Estimates, from a fitted model

For each compound: ML-estimated static dielectric constant; ML-estimated Debye temperature Θ_D [K]; ML-estimated thermal conductivity [W/(m K)]; ML-estimated band gap E_g [eV]
LaMg₂SbO₆: 15.2, 521, 3.56, 4.46
Sr₃LaTa₀.₀₃Nb₂.₉₇O₁₂: 40.6, 424, 1.19, 4.22
Lu₀.₀₃₇₅Ti₀.₂₁₂₅Zr₀.₂₅Hf₀.₂₅Sn₀.₂₅O₂: 25.9, 480, 2.71, 3.69
CoMnBi₂O₆: 28.8, 313, 1.89, 1.29
TbTiNbO6: 28.3, 481, 2.11, 3.50
HfNa₂TeO₆: 20.9, 527, 3.46, 3.63
Hf₃GeF₈: 9.9, 276, 5.4, 2.56
KScSe₀.₀₃S₁.₉₇: 12.6, 376, 3.45, 3.12
InLiAs₂O₇: 8.7, 410, 4.17, 4.53